Compound, Method, Interfacial energy [J/m²]
film of YGa6 on BAs(001), ML-r²SCAN, 0.11
film of LaPd3 on ZnO(000-1), ML-r²SCAN, -0.80
"film of ZrVSi on Si(110), with H segregated at the interface", ML-r²SCAN, 0.69
film of YCo3 on 6H-SiC(000-1), ML-r²SCAN, 1.55
film of Ti3Rh5 on BeTe(110), ML-r²SCAN, 0.91
film of V3Ir on β-Ga2O3(-201), ML-r²SCAN, 0.07
film of HfH2 on Si(001), ML-r²SCAN, 1.05
film of YPt3 on 3C-SiC(110), ML-r²SCAN, 1.41
film of PtBi on α-Ga2O3(0001), ML-r²SCAN, 1.28
film of ZrRu on β-Ga2O3(010), ML-r²SCAN, -0.73
film of Co2B on AlGaAs2(110), ML-r²SCAN, 1.66
film of Ti5Ge3 on InGaP2(110), ML-r²SCAN, 0.15